Machine-learning estimates, not calculations

compound & method & remark & result \\
\hline
cubic PdCu$_{3}$ (100) deposited on orthorhombic FeAl$_{3}$Si$_{2}$ (001) & ML-r²SCAN+rVV10 & - & separation work 3.8 J/m² \\
orthorhombic MgSiN$_{2}$ (010) deposited on tetragonal Ba$_{2}$OTe (001) & ML-r²SCAN+rVV10 & - & separation work 0.79 J/m² \\
cubic Na$_{2}$S (111) deposited on rhombohedral Al$_{2}$O$_{3}$ (01$\bar{1}$2) & ML-r²SCAN+rVV10 & - & separation work 0.54 J/m² \\
fcc Au (100) deposited on monoclinic CuAl (11$\bar{2}$) & ML-r²SCAN+rVV10 & - & separation work 2.81 J/m² \\
cubic YB$_{12}$ (110) deposited on γ-Sr$_{2}$GeSe$_{4}$ (010) & ML-r²SCAN+rVV10 & this method failed a lab check: work of separation & separation work 1.44 J/m² \\
cubic CdTe (100) deposited on orthorhombic Ca$_{3}$SiO (100) & ML-r²SCAN+rVV10 & - & separation work 1.26 J/m² \\
tetragonal ZnSiAs$_{2}$ (110) deposited on cubic CeO$_{2}$ (110) & ML-r²SCAN+rVV10 & - & separation work 1.65 J/m² \\
C15 YRh$_{2}$ (100) deposited on hexagonal Mg (10$\bar{1}$0) & ML-r²SCAN+rVV10 & - & separation work 2.76 J/m² \\
I4/mcm Mo2B(001) on Pm-3m YbIn(110) & ML-r²SCAN+rVV10 & - & separation work 3.07 J/m² \\
cubic CdS (100) deposited on tetragonal Cs$_{2}$HgO$_{2}$ (101) & ML-r²SCAN+rVV10 & - & separation work 0.65 J/m² \\
Pm-3m LaZn(111) on Fm-3m LaMg3(111) & ML-r²SCAN+rVV10 & - & separation work 2.23 J/m² \\
Pm-3m RuAl(110) on I4/mcm Ta2B(211) & ML-r²SCAN+rVV10 & - & separation work 5.1 J/m² \\
cubic BaMoO$_{3}$ (100) deposited on α-Ga (111) & ML-r²SCAN+rVV10 & - & separation work 1.45 J/m² \\
1T-PdTe$_{2}$ (0001) deposited on cubic Rb$_{2}$TeCl$_{6}$ (111) & ML-r²SCAN+rVV10 & this method failed a lab check: work of separation & separation work 0.23 J/m² \\
cubic Ag$_{2}$O (110) deposited on monoclinic HfSe$_{3}$ (001) & ML-r²SCAN+rVV10 & - & separation work 0.85 J/m² \\
Al(111) on MgSiN2(100) (β-NaFeO2 structure) & ML-r²SCAN+rVV10 & this method failed its lab check & ideal work of separation (W$_{sep}$) 1.87 J/m² \\
tetragonal ZrS (001) deposited on hexagonal La (0001) & ML-r²SCAN+rVV10 & - & separation work 1.48 J/m² \\
cubic La (100) deposited on tetragonal K$_{2}$MgH$_{4}$ (001) & ML-r²SCAN+rVV10 & this method failed a lab check: work of separation & separation work 0.53 J/m² \\
anti-PbCl2-type Cs$_{2}$S (100) deposited on Ruddlesden-Popper Ca$_{3}$Ti$_{2}$O$_{7}$ (100) & ML-r²SCAN+rVV10 & - & separation work 0.33 J/m² \\
hexagonal MoN (10$\bar{1}$0) deposited on Pu2C3-type Y$_{2}$C$_{3}$ (100) & ML-r²SCAN+rVV10 & - & separation work 2.37 J/m² \\
tetragonal Ba$_{2}$Nb$_{5}$O$_{9}$ (001) deposited on TiSi$_{2}$ (010) (Fddd) & ML-r²SCAN+rVV10 & - & separation work 1.23 J/m² \\
cubic SrTiO$_{3}$ (100) deposited on stannite Cu$_{2}$CdSnTe$_{4}$ (001) & ML-r²SCAN+rVV10 & - & separation work 0.62 J/m² \\
bcc V (110) deposited on α-Al (110) & ML-r²SCAN+rVV10 & - & separation work 3.54 J/m² \\
bcc Cs (110) deposited on orthorhombic BaCu$_{2}$Se$_{2}$ (001) & ML-r²SCAN+rVV10 & this method failed a lab check: work of separation & separation work 1.06 J/m² \\
Pm-3m LiTl(110) on P42/mmc PtS(101) & ML-r²SCAN+rVV10 & this method failed a lab check: work of separation & separation work 1.89 J/m² \\
Pmn21 AgCd2GaS4(010) on P-3m1 CaMg2As2(10-11) & ML-r²SCAN+rVV10 & - & separation work 0.67 J/m² \\
Pb (111) bonded to CoO-terminated PtCoO$_{2}$ (01$\bar{1}$1) & ML-r²SCAN+rVV10 & this method has passed no lab check, and failed one on pairs that react & ideal work of separation (W$_{sep}$) 1.67 J/m² \\
orthorhombic ZnSb (001) deposited on orthorhombic K$_{2}$S$_{3}$ (110) & ML-r²SCAN+rVV10 & - & separation work 0.44 J/m² \\
Pnma Cr3C2(001) on Pnma Sb2Se3(100) & ML-r²SCAN+rVV10 & this method failed a lab check: work of separation & separation work 2.25 J/m² \\
Cu (111) bonded to ReB$_{2}$ (10$\bar{1}$0) & ML-r²SCAN+rVV10 & this method has passed no lab check, and failed one on pairs that react & ideal work of separation (W$_{sep}$) 3.94 J/m² \\
Pca21 ZrO2(100) on Fm-3m Ar(110) & ML-r²SCAN+rVV10 & - & separation work 0.2 J/m² \\
cubic TmAu (111) deposited on α2-Ti$_{3}$Al (0001) & ML-r²SCAN+rVV10 & - & separation work 2.87 J/m² \\